Estimates, from a fitted model

For each compound: ML-estimated thermal conductivity [W/(m K)]; ML-estimated linear thermal expansion coefficient [10⁻⁶/K]; ML-estimated heat of formation [eV/atom]
AgLaRu₂O₆: 2.26 9.2 -1.7
KBa₂YAl₄Se₁₀: 0.66 15.6 -1.6
Sc₃PS₂: 27.5 12.1 -2.0
H₄Os₂TeTl₃: 2.42 17.8 0.06
Sc₆FeGe₆BO₂₄: 4.45 4.0 -2.8
Tl₃AgSe₂: 0.346 23.2 -0.32
Mn3Si1.8Al0.2Te6: 1.52 13.3 -0.38
SrNaBi: 1.49 20.8 -0.8
trigonal Ba₂CaSb₂ (P-3m1): 1.23 16.6 -1.2
cubic Gd₂.₉Pb₀.₁Fe₅O₁₂ (Ia-3d): 4.47 7.9 -2.5
ScCoSn: 4.50 12.1 -0.56
Cs₃TlCl₆: 0.53 36.3 -1.8
ZnFeBi: 7.8 18.2 0.03
Ce₃Sb₅O₁₂: 1.92 10.5 -2.4
Cs₃InF₆: 0.90 26.1 -3.0
DyMo3F21: 1.10 24.5 -2.8